Estimates from a network trained on simulations.

ML-r2SCAN with hybrid band edges run on Sm2O3 deposited on Si3Ge (remark: a learned potential made the glass; this method failed a lab check; 4f levels left out) finished: CBO (Sm2O3 relative to Si3Ge) = 1.68 eV